# Neural-network predictions for known or invented materials

ML-DFT (r2SCAN) run on PdZnAl2 (#123) finished: formation energy per atom = -0.37 eV per atom